CsHgGaF₆ (space group P312, trigonal); ML-r2SCAN shifted to the HSE06 gap; Abbe number 58.4